Surrogate-model predictions

According to ML-estimated HSE06, the Li_Hf-Ta_Hf complex in monoclinic HfO2 [P21/c] has a binding energy (attraction positive) for Li_Hf(0) + Ta_Hf(+1) → Li_Hf–Ta_Hf(+1) of 0.23 eV.
At the surrogate HSE06 level, the nearest-neighbour configuration of F at an interstitial site and the Ti_Ga substitutional defect in alpha-GaN shows a binding energy (positive if they attract) (Ti_Ga(+1) + F_i(-1) → Ti_Ga–F_i(0)) of 0.97 eV.
According to estimated HSE06, the N_i-Ni_i pair in wurtzite AlN has an energy lowering upon pairing, N_i(+1) + Ni_i(+1) → N_i–Ni_i(+2) of 0.08 eV.
According to surrogate HSE06, Sb on Ga's site next to a vacancy of O in monoclinic Ga2O3 has an energy released by the reaction Sb_Ga(0) + v_O(0) → Sb_Ga–v_O(0) of 1.06 eV.
At the surrogate HSE06 level, a single Al atom replacing Si paired with the Si vacancy at nearest-neighbour distance in silicon shows a binding energy of the pair in charge state +1 of 1.73 eV.
At the ML-predicted HSE06 level, a single Na interstitial adjacent to Ga substituting for Ge in diamond-cubic Ge shows a binding energy (positive if they attract) (between neutral defects) of 1.15 eV.
At the ML-HSE06 level, Al on Ga's site next to Hf on In's site in InGaZnO4 [P2/m] (an ordered alloy) shows a binding energy in the neutral charge state of 0.06 eV.
At the ML-predicted HSE06 level, tungsten at a zirconium site beside a Ti_Zr substitution in monoclinic ZrO2 shows a binding energy (positive if they attract) (Ti_Zr(0) + W_Zr(0) → Ti_Zr–W_Zr(0)) of 0.16 eV.
At the ML-HSE06 level, Se in place of one S atom next to Si in place of one Mo atom in 2H-MoS2 shows a neutral-state association energy of -0.02 eV.
According to estimated HSE06, Al on In's site next to Mo on In's site in bixbyite In2O3 [Ia-3] has a fixed-charge binding energy for Al_In(0) + Mo_In(+2) → Al_In–Mo_In(+2) of 0.13 eV.
According to ML-HSE06, a single F interstitial and a single Te atom replacing O on neighbouring sites in α-quartz SiO2 [P3221] has a pair binding energy at total charge +1 of 3.58 eV.
According to ML-estimated HSE06, the Na_B-W_B complex in cubic BAs has a neutral binding energy of 2.13 eV.
According to ML-HSE06, the complex formed by a Pd atom occupying a C lattice site and a vanadium atom occupying a C lattice site in 4H-SiC has a binding energy (neutral defects, energy released on pairing) of 1.12 eV.
At the estimated HSE06 level, a complex of the B-on-Hf substitution and substitutional Sc on the Hf site at nearest-neighbour separation in HfZrO4 [Pc] (an ordered alloy) shows a binding energy evaluated at mid-gap of 0.02 eV.
At the ML-HSE06 level, the Li_i defect adjacent to the Hf-on-La substitution in hexagonal La2O3 shows a binding energy (positive if they attract) (between neutral defects) of 0.67 eV.
According to ML-predicted HSE06, a nearest-neighbor pair of a N interstitial and an In atom occupying a Mg site in MgO [Fm-3m] has a binding energy with pair and constituents neutral of 3.54 eV.